Machine-learning estimates, not calculations

surrogate r²SCAN+rVV10 run on Pnma BiCuS2(001) on Fm-3m CaSe(100) finished: work of separation = 0.48 J/m²
surrogate r²SCAN+rVV10 run on P213 CoSi(110) on Cmcm CaPtO3(110) (remark: this method failed a lab check: work of separation) finished: work of separation = 3.3 J/m²
surrogate r²SCAN+rVV10 run on Pt2Te3(0001)/Rb2S(111) (remark: this method failed a lab check: work of separation) finished: work of separation = 0.26 J/m²
surrogate r²SCAN+rVV10 run on Cu(110)/LaRh2(110) finished: work of separation = 3.18 J/m²
surrogate r²SCAN+rVV10 run on P213 CoSi(100) on I-4 Ni3P(100) finished: work of separation = 3.61 J/m²
surrogate r²SCAN+rVV10 run on HfN(100)/SrF2(110) (remark: this method failed a lab check: work of separation) finished: work of separation = 0.91 J/m²
surrogate r²SCAN+rVV10 run on VTc(111)/Te(10-10) (remark: this method failed a lab check: work of separation) finished: work of separation = 3.18 J/m²
surrogate r²SCAN+rVV10 run on W2C(101)/Li2CeN2(0001) (remark: this method failed a lab check: work of separation) finished: work of separation = 2.24 J/m²
surrogate r²SCAN+rVV10 run on film of Ca(111) on MoSi2(110) (remark: this method has passed no lab check, and failed one on pairs that react) finished: work of separation = 1.97 J/m²
surrogate r²SCAN+rVV10 run on YNi2(100)/SnTe(100) (remark: this method failed a lab check: work of separation) finished: work of separation = 2.46 J/m²
surrogate r²SCAN+rVV10 run on Ta5Si3(110)/In(001) finished: work of separation = 2.51 J/m²
surrogate r²SCAN+rVV10 run on HoRh(110)/Zn(0001) finished: work of separation = 2.22 J/m²
surrogate r²SCAN+rVV10 run on Fd-3m LaPt2(100) on C2221 BaNb2O6(021) (remark: this method failed a lab check: work of separation) finished: work of separation = 1.52 J/m²
surrogate r²SCAN+rVV10 run on Hf(10-11)/Be(10-10) finished: work of separation = 3.78 J/m²
surrogate r²SCAN+rVV10 run on Fm-3m Ar(111) on P42/mnm TiO2(100) finished: work of separation = 0.15 J/m²
surrogate r²SCAN+rVV10 run on TbMg(110)/GaP(100) (remark: this method failed a lab check: work of separation) finished: work of separation = 2.41 J/m²
surrogate r²SCAN+rVV10 run on KNdTe2(10-14)/RbCl(110) finished: work of separation = 0.42 J/m²
surrogate r²SCAN+rVV10 run on NbGe2(10-10)/Ba2ZnAs2(110) (remark: this method failed a lab check: work of separation) finished: work of separation = 1.28 J/m²
surrogate r²SCAN+rVV10 run on I-42d CaGeN2(110) on C2/c LuNbO4(010) finished: work of separation = 1.2 J/m²
surrogate r²SCAN+rVV10 run on P63/mcm Ta5N6(0001) on R-3 MnTiO3(0001) (remark: this method failed a lab check: work of separation) finished: work of separation = 3.49 J/m²
surrogate r²SCAN+rVV10 run on Fm-3m LiH(100) on F-43m ZnSe(100) finished: work of separation = 0.61 J/m²
surrogate r²SCAN+rVV10 run on ZrRh3(110)/Co2B(101) finished: work of separation = 4.64 J/m²
surrogate r²SCAN+rVV10 run on Rh(100)/Lu(0001) finished: work of separation = 5.25 J/m²
surrogate r²SCAN+rVV10 run on ZrRh3(110)/SrTe(100) (remark: this method failed a lab check: work of separation) finished: work of separation = 1.64 J/m²
surrogate r²SCAN+rVV10 run on MoSi2(110)/AlP(100) (remark: this method failed a lab check: work of separation) finished: work of separation = 1.87 J/m²
surrogate r²SCAN+rVV10 run on I-4 Cu2ZnSnS4(001) on P-43m Cu3TaS4(100) finished: work of separation = 1.24 J/m²
surrogate r²SCAN+rVV10 run on PdHg(110)/CsS(101) (remark: this method failed a lab check: work of separation) finished: work of separation = 0.45 J/m²
surrogate r²SCAN+rVV10 run on cubic TaN(100)/Cu2ZnSiS4(110) (remark: this method failed a lab check: work of separation) finished: work of separation = 1.02 J/m²
surrogate r²SCAN+rVV10 run on Cmcm TaB(111) on P-43m Cu3VS4(110) (remark: this method failed a lab check: work of separation) finished: work of separation = 1.82 J/m²
surrogate r²SCAN+rVV10 run on I41/amd Sn(100) on R-3m Bi4Te3(10-14) (remark: this method failed a lab check: work of separation) finished: work of separation = 0.71 J/m²
surrogate r²SCAN+rVV10 run on film of Pd(001) on CoSi(001) (remark: this method has passed no lab check, and failed one on pairs that react) finished: work of separation = 3.87 J/m²
surrogate r²SCAN+rVV10 run on NdPt2(110)/MgAg(110) finished: work of separation = 2.44 J/m²